Surrogate-model predictions

| crystal | space group | case | functional | remark | result |
|---|---|---|---|---|---|
| wurtzite AlN | P63mc | W occupying one Al site paired with one Re atom in place of a host Al atom at nearest-neighbour distance | surrogate HSE06 | - | charge-neutral pair binding energy 0.94 eV |
| monoclinic ZrO2 | - | complex of substitutional Sr on the Zr sublattice and an extra, interstitial Zr atom | ML-HSE06 | - | binding energy (positive if they attract) (Sr_Zr(-2) + Zr_i(0) → Sr_Zr–Zr_i(-2)) 0.52 eV |
| monoclinic HfO2 | - | Cu at a site normally held by Hf paired with substitutional Ca on the Hf site at nearest-neighbour distance | estimated HSE06 | shallow levels aren't counted | transition level for -4/-5 relative to the VBM 3.75 eV |
| 4H-SiC | P63mc | substitutional platinum on the silicon sublattice beside magnesium in place of one silicon atom | ML-estimated HSE06 | shallow levels aren't counted | (-2/-3) level measured from the valence band maximum 2.32 eV |